| compound | method | remark | effective metal work function [eV] |
|---|---|---|---|
| MoTa on amorphous ZrO2 with 7 O/nm² between them | ML-DFT (r2SCAN) | a learned potential made the glass; this method failed a lab check | 4.2 |